Machine-learning estimates.

Calculations on a Re (10-10) contact to ML h-BN with ML-r2SCAN+rVV10 yield a work of separation without relaxation of 0.72 J/m².
With ML-r2SCAN+rVV10, we obtain for an In (101) contact to ML WSSe (S side down) a work of separation without relaxation of 0.42 J/m².
With ML-r2SCAN+rVV10, we obtain for a Pb (100) contact to ML BiOCl a work of separation without relaxation of 0.25 J/m².
With ML-r2SCAN+rVV10, we obtain for monolayer WS2 on Ag(111) a work of separation without relaxation of 0.63 J/m².
Calculations on an Ir (110) contact to ML antimonene with ML-r2SCAN+rVV10 yield a work of separation without relaxation of 3.72 J/m².
Calculations on an In (101) contact to ML BiOCl with ML-r2SCAN+rVV10 yield a work of separation without relaxation of 0.29 J/m².
With ML-r2SCAN+rVV10, we obtain for a Cu (111) contact to ML WSSe (S side down) a work of separation without relaxation of 0.84 J/m².
Calculations on a Tl (0001) contact to ML InSe with ML-r2SCAN+rVV10 yield a work of separation without relaxation of 0.40 J/m².